About these data: all values are estimated by a machine-learned model of the named method and are neither calculated nor measured. Some random noise has been added.

For the binding energy (cost of moving the two defects far apart, all species neutral) of one Bi atom in place of a host Sb atom in the first coordination shell of Y substituting for Ga in zinc-blende GaSb, ML-HSE06 yields 0.7 eV.
When interstitial B bound to a cluster of three In substituted next to a vacancy in silicon is treated with ML-HSE06, the interstitial binding energy (relative to the existing neutral cluster and a distant neutral interstitial, positive if bound) is about 3.2 eV.
In ML-HSE06, the binding energy (separated minus paired, all defects neutral) associated with interstitial Sc and the H interstitial on neighbouring sites in anatase TiO2 is 0.04 eV.
Based on ML-HSE06, the stepwise interstitial binding energy for the Zn interstitial bound to the AlV cluster in Si (remark: all defects neutral) is estimated at 3.79 eV.
For Ni(111) in contact with Bi2O3(-101) (bismite structure) across an interface containing 0.42 ML of Cr (remark: not checked against measurements), ML-r2SCAN gives the interfacial work of separation as 2.1 J/m2.
Result for Bi(0001) deposited over a sheet density of 6.9e14 C atoms per cm² on orthorhombic perovskite-type LaScO3(010) (remark: not checked against measurements), ML-r2SCAN level, separation energy per unit area (after relaxation, impurity kept on the side that minimizes the energy): 0.0 J/m2.
Here the segregation energy (dopant energy at the best interface site minus that inside the semiconductor) for a single Te atom replacing Si in the interfacial region of amorphous Y0.8Al0.2O1.5/Si(001) (remark: an idealized interface; a learned potential made the glass) is given by ML-r2SCAN as -0.7 eV.
ML-r2SCAN predicts the dopant segregation energy (best interface site relative to the semiconductor interior, negative if the interface is preferred) for one S atom in place of a host Ge atom where Zr3Au meets Ge(001) (remark: an idealized interface) to be -3.63 eV.
What does ML-HSE06 give for the defect-pair binding energy (all species neutral, positive for attraction) of a defect pair in Si (Fd-3m) with Ba substituting for Si next to a single S atom replacing Si? 3.2 eV.
Going by ML-HSE06, the defect binding energy (pair and separate parts all uncharged, positive means bound) for the N_i defect adjacent to B substituting for Ca in CaF2 (Fm-3m) should be 6.2 eV.
The predicted interstitial-to-cluster binding energy for the complex formed when a single Sc interstitial joins a dopant-vacancy complex of composition As2V in silicon (remark: all defects neutral), using ML-HSE06, is 2.83 eV.
The ML-HSE06 prediction for the full dissociation energy (cost of separating the cluster into a vacancy and individual dopants, all neutral) of the vacancy-dopant cluster As2SV in Ge (Fd-3m) is about 5.4 eV.
ML-r2SCAN interface segregation energy for the MoSi2/Ge(110) heterointerface hosting an extra Ti atom between lattice sites (remark: an idealized interface): about -2.4 eV.
For a system consisting of a vacancy whose nearest neighbours include three Te in silicon, the ML-HSE06 total complex binding energy (summed formation energies of the neutral constituents minus that of the neutral cluster) is 8.2 eV.
Estimated neutral complex binding energy for one Hf atom in place of a host La atom with the V_Al defect as its nearest neighbour in rhombohedral LaAlO3 (ML-HSE06): 4.25 eV.
